* (101̄1) rhombohedral Ca₂PbO₆H₆ surface (R3̄, rhombohedral), from the bulk band edges: ML-hybrid DFT (HSE06) IP 5.71 eV
* (110) monoclinic FeRb₂P₂O₆ surface (C2/m, monoclinic), from the bulk band edges: ML-hybrid DFT (HSE06) IP 4.63 eV
* BaSbF5 (Pbcm), (100) surface, from the bulk band edges: ML-hybrid DFT (HSE06) IP 7.79 eV
* (110) orthorhombic CaF₂ surface (Pbcn, orthorhombic), from the bulk band edges: ML-hybrid DFT (HSE06) IP 9.25 eV
* (101̄) monoclinic V₂HfO₇ surface (P2₁, monoclinic), from the bulk band edges: ML-DFT (r2SCAN) IP 9.40 eV
* (021) monoclinic V₂ZrSe₄ surface (Cm, monoclinic), from the bulk band edges: ML-hybrid DFT (HSE06) IP 5.26 eV
* (201) monoclinic VHfO₄ surface (C2/m, monoclinic), from the bulk band edges: ML-hybrid DFT (HSE06) IP 7.30 eV
* (201̄) monoclinic Cu₃TlS₂ surface (C2/m, monoclinic), from the bulk band edges: ML-hybrid DFT (HSE06) IP 4.58 eV
* Rb2KAg3As2 (R-3m), (10-14) surface, from the bulk band edges: ML-hybrid DFT (HSE06) IP 3.42 eV
* (001) orthorhombic Mo₃Gd₂O₁₂ surface (Pbcn, orthorhombic), from the bulk band edges: ML-hybrid DFT (HSE06) IP 9.64 eV
* (201) tetragonal Cd₃₅HgTe₂₄Se₁₂ surface (P4̄m2, tetragonal), from the bulk band edges: ML-DFT (r2SCAN) IP 5.56 eV
* (001) tetragonal CaBaTl₈Te₆ surface (I4/m, tetragonal), from the bulk band edges: ML-r2SCAN+rVV10 IP 4.20 eV
* (110) monoclinic In₂La₄O₉ surface (P2₁/c, monoclinic), from the bulk band edges: ML-DFT (r2SCAN) IP 5.21 eV
* (100) cubic Cs₂S surface (Fm3̄m, cubic), from the bulk band edges: ML-r2SCAN+rVV10 IP 2.54 eV
* (110) monoclinic RuPd₃Lu₂S₃O₁₇ surface (C2/c, monoclinic), from the bulk band edges: ML-hybrid DFT (HSE06) IP 6.92 eV
* (100) tetragonal Ga₂CdS₄ surface (I4̄, tetragonal), from the bulk band edges: ML-hybrid DFT (HSE06) IP 7.87 eV